At the ML model of a dielectric-dependent hybrid with spin–orbit coupling level, the β-Al₁.₅In₀.₂₅Ga₀.₂₅O₃/β-AlGaO₃ heterojunction, pseudomorphic on β-Al₁.₂₅Ga₀.₇₅O₃(010) (remark: this method failed a lab check) shows a valence-band edge of the first layer above that of the second layer of -0.17 eV.
According to an ML model of a dielectric-dependent hybrid with spin–orbit coupling, the PbTiO₃/KNbO₃ heterojunction, pseudomorphic on NaNbO₃(001) (remark: this method failed a lab check) has a valence-band edge of the first layer above that of the second layer of 1.24 eV.
At the ML model of a dielectric-dependent hybrid with spin–orbit coupling level, BiGaO3/PbSnO3 on LaGaO3(001) (remark: this method failed a lab check) shows a valence-band edge of the first layer above that of the second layer of 0.31 eV.
At the ML model of a dielectric-dependent hybrid with spin–orbit coupling level, the β-Al₀.₇₅Ga₁.₂₅O₃/β-Al₁.₅Ga₀.₅O₃ heterojunction, pseudomorphic on β-Al₀.₅Ga₁.₅O₃(001) (remark: this method failed a lab check) shows a valence-band edge of the first layer above that of the second layer of 0.23 eV.
According to an ML model of a dielectric-dependent hybrid with spin–orbit coupling, the La₀.₅Y₀.₅GaO₃/BaHf₀.₇₅Sn₀.₂₅O₃ heterojunction, pseudomorphic on Sr₀.₅Ca₀.₅TiO₃(001) (remark: this method failed a lab check) has a valence-band edge of the first layer above that of the second layer of 0.25 eV.
At the ML model of a dielectric-dependent hybrid with spin–orbit coupling level, the PbHfO₃/SrHf₀.₅Ti₀.₅O₃ heterojunction, pseudomorphic on BaSn₀.₅Ge₀.₅O₃(001) (remark: this method failed a lab check) shows a valence-band edge of the first layer above that of the second layer of 1.03 eV.
According to an ML model of a dielectric-dependent hybrid with spin–orbit coupling, the BiAl₀.₂₅Sc₀.₇₅O₃/CaSnO₃ heterojunction, pseudomorphic on NdGaO₃(001) (remark: this method failed a lab check) has a valence-band edge of the first layer above that of the second layer of 1.81 eV.
At the ML model of a dielectric-dependent hybrid with spin–orbit coupling level, the β-Ga₂O₃/β-Al₀.₂₅Ga₁.₇₅O₃ heterojunction, pseudomorphic on β-Al₁.₂₅In₀.₂₅Ga₀.₅O₃(010) (remark: this method failed a lab check) shows a valence-band edge of the first layer above that of the second layer of -0.03 eV.
At the ML model of a dielectric-dependent hybrid with spin–orbit coupling level, the β-Al₀.₅In₀.₂₅Ga₁.₂₅O₃/β-Al₁.₅In₀.₅O₃ heterojunction, pseudomorphic on β-Ga₂O₃(010) (remark: this method failed a lab check) shows a valence-band edge of the first layer above that of the second layer of 0.33 eV.
According to an ML model of a dielectric-dependent hybrid with spin–orbit coupling, the β-Al₀.₇₅In₀.₂₅GaO₃/β-Al₀.₅Ga₁.₅O₃ heterojunction, pseudomorphic on β-Al₁.₅In₀.₂₅Ga₀.₂₅O₃(010) (remark: this method failed a lab check) has a valence-band edge of the first layer above that of the second layer of -0.02 eV.
At the ML model of a dielectric-dependent hybrid with spin–orbit coupling level, the β-Al₀.₂₅In₀.₅Ga₁.₂₅O₃/β-Ga₂O₃ heterojunction, pseudomorphic on β-Ga₂O₃(001) (remark: this method failed a lab check) shows a valence-band edge of the first layer above that of the second layer of 0.18 eV.
According to an ML model of a dielectric-dependent hybrid with spin–orbit coupling, the NaTaO₃/CaHfO₃ heterojunction, pseudomorphic on LaGaO₃(001) (remark: this method failed a lab check) has a valence-band edge of the first layer above that of the second layer of -0.01 eV.
According to an ML model of a dielectric-dependent hybrid with spin–orbit coupling, SrSnO3/BaGeO3 on SrSnO3(001) (remark: this method failed a lab check) has a valence-band edge of the first layer above that of the second layer of -0.79 eV.
At the ML model of a dielectric-dependent hybrid with spin–orbit coupling level, the AlLuO₃/La₀.₅Bi₀.₅Sc₀.₅In₀.₅O₃ heterojunction, pseudomorphic on KTaO₃(001) (remark: this method failed a lab check) shows a valence-band edge of the first layer above that of the second layer of -0.67 eV.
At the ML model of a dielectric-dependent hybrid with spin–orbit coupling level, the YGaO₃/Ba₀.₅Sr₀.₅Zr₀.₇₅Sn₀.₂₅O₃ heterojunction, pseudomorphic on SrTiO₃(001) (remark: this method failed a lab check) shows a valence-band edge of the first layer above that of the second layer of 0.36 eV.
At the ML model of a dielectric-dependent hybrid with spin–orbit coupling level, CaSnO3/LaGa0.75In0.25O3 on PbSnO3(001) (remark: this method failed a lab check) shows a valence-band edge of the first layer above that of the second layer of -0.64 eV.
At the ML model of a dielectric-dependent hybrid with spin–orbit coupling level, the BiAl₀.₂₅Lu₀.₇₅O₃/NaSbO₃ heterojunction, pseudomorphic on CaHfO₃(001) (remark: this method failed a lab check) shows a valence-band edge of the first layer above that of the second layer of 1.57 eV.
At the ML model of a dielectric-dependent hybrid with spin–orbit coupling level, the β-Al₀.₂₅In₀.₂₅Ga₁.₅O₃/β-Al₀.₇₅In₀.₅Ga₀.₇₅O₃ heterojunction, pseudomorphic on β-In₀.₂₅Ga₁.₇₅O₃(010) (remark: this method failed a lab check) shows a valence-band edge of the first layer above that of the second layer of 0.00 eV.
According to an ML model of a dielectric-dependent hybrid with spin–orbit coupling, the β-Al₁.₂₅In₀.₅Ga₀.₂₅O₃/β-AlIn₀.₂₅Ga₀.₇₅O₃ heterojunction, pseudomorphic on β-Ga₂O₃(001) (remark: this method failed a lab check) has a valence-band edge of the first layer above that of the second layer of 0.03 eV.
At the ML model of a dielectric-dependent hybrid with spin–orbit coupling level, the SrHfO₃/KTaO₃ heterojunction, pseudomorphic on KNbO₃(001) (remark: this method failed a lab check) shows a valence-band edge of the first layer above that of the second layer of -0.19 eV.
At the ML model of a dielectric-dependent hybrid with spin–orbit coupling level, the β-AlIn₀.₂₅Ga₀.₇₅O₃/β-Al₀.₅In₀.₂₅Ga₁.₂₅O₃ heterojunction, pseudomorphic on β-Al₀.₂₅In₀.₂₅Ga₁.₅O₃(010) (remark: this method failed a lab check) shows a valence-band edge of the first layer above that of the second layer of -0.17 eV.
According to an ML model of a dielectric-dependent hybrid with spin–orbit coupling, the PbZr₀.₂₅Ti₀.₇₅O₃/LaAlO₃ heterojunction, pseudomorphic on SrGeO₃(001) (remark: this method failed a lab check) has a valence-band edge of the first layer above that of the second layer of 1.27 eV.
According to an ML model of a dielectric-dependent hybrid with spin–orbit coupling, the PbTiO₃/BaTiO₃ heterojunction, pseudomorphic on KTaO₃(001) (remark: this method failed a lab check) has a valence-band edge of the first layer above that of the second layer of 0.87 eV.
According to an ML model of a dielectric-dependent hybrid with spin–orbit coupling, the LaScO₃/LaAl₀.₂₅Sc₀.₇₅O₃ heterojunction, pseudomorphic on PrScO₃(001) (remark: this method failed a lab check) has a valence-band edge of the first layer above that of the second layer of -0.04 eV.
According to an ML model of a dielectric-dependent hybrid with spin–orbit coupling, the BaSnO₃/SrZr₀.₅Sn₀.₅O₃ heterojunction, pseudomorphic on Sr₀.₅Ca₀.₅HfO₃(001) (remark: this method failed a lab check) has a valence-band edge of the first layer above that of the second layer of 0.03 eV.
According to an ML model of a dielectric-dependent hybrid with spin–orbit coupling, Sr0.5Ca0.5Zr0.5Ti0.5O3/SrSnO3 on PrScO3(001) (remark: this method failed a lab check) has a valence-band edge of the first layer above that of the second layer of 0.47 eV.
According to an ML model of a dielectric-dependent hybrid with spin–orbit coupling, BiSc0.5Lu0.5O3/PbZr0.75Hf0.25O3 on BaSnO3(001) (remark: this method failed a lab check) has a valence-band edge of the first layer above that of the second layer of 0.01 eV.
At the ML model of a dielectric-dependent hybrid with spin–orbit coupling level, the β-Al₁.₅In₀.₂₅Ga₀.₂₅O₃/β-Al₀.₇₅Ga₁.₂₅O₃ heterojunction, pseudomorphic on β-Al₀.₂₅Ga₁.₇₅O₃(010) (remark: this method failed a lab check) shows a valence-band edge of the first layer above that of the second layer of -0.22 eV.
According to an ML model of a dielectric-dependent hybrid with spin–orbit coupling, the β-Al₁.₂₅Ga₀.₇₅O₃/β-Al₀.₇₅Ga₁.₂₅O₃ heterojunction, pseudomorphic on β-Ga₂O₃(010) (remark: this method failed a lab check) has a valence-band edge of the first layer above that of the second layer of -0.08 eV.
According to an ML model of a dielectric-dependent hybrid with spin–orbit coupling, the β-Al₀.₇₅In₀.₂₅GaO₃/β-Al₀.₇₅In₀.₅Ga₀.₇₅O₃ heterojunction, pseudomorphic on β-Al₀.₂₅In₀.₂₅Ga₁.₅O₃(001) (remark: this method failed a lab check) has a valence-band edge of the first layer above that of the second layer of -0.09 eV.
At the ML model of a dielectric-dependent hybrid with spin–orbit coupling level, the CaSnO₃/Ba₀.₅Sr₀.₅TiO₃ heterojunction, pseudomorphic on K₀.₅Ag₀.₅TaO₃(001) (remark: this method failed a lab check) shows a valence-band edge of the first layer above that of the second layer of -1.13 eV.
According to an ML model of a dielectric-dependent hybrid with spin–orbit coupling, the KTaO₃/SrHfO₃ heterojunction, pseudomorphic on PrScO₃(001) (remark: this method failed a lab check) has a valence-band edge of the first layer above that of the second layer of 0.35 eV.